Q: What does ML-DFT (r2SCAN) give for orthorhombic Rb2TiO2S (Cmcm)?
A: The conduction-band effective mass is 1.45 m_e.

Q: What does ML-r²SCAN and HSE06 give for La3NiAlS7 (P63)?
A: The ε_inf is 6.01.

Q: What does ML-r²SCAN+rVV10 give for a-Se-Al-S-Si (29 at.% Al, 29 at.% S and 3 at.% Si, balance Se) (remark: a learned potential made the glass)?
A: The modulus of elasticity is 29.7 GPa.

Task: estimate the ML-RPBE result for the tetragonal MgAu2Ga (001) surface (P4/mmm).
Answer: RPBE ΔE_ads(*O) 0.18 eV

Q: What does ML-DFT (r2SCAN) give for ScRhIrGa (Pmmm)?
A: The plasma frequency is 3.05 eV.

Q: What does ML-DFT (r2SCAN) give for the orthorhombic NaCuHgHfO4 (110) surface (Cmce)?
A: The surface energy per unit area is 0.60 J m⁻².

Q: What does ML-DFT (r2SCAN) give for trigonal CrAs2O6 (P-31m) (remark: without LO-TO splitting)?
A: The maximum zone-center phonon frequency (no LO-TO splitting) is 738 cm⁻¹.

Task: estimate the ML-r²SCAN+rVV10 result for a-GeBON (21 at.% Ge, 17.9 at.% B, 45.2 at.% O and 15.9 at.% N) (remark: a learned potential made the glass).
Answer: ΔE_form -1.63 eV per atom